compound	space group	functional	bulk modulus [GPa]
CsAl3SnAs4	P21/c	ML-r2SCAN+rVV10	40.5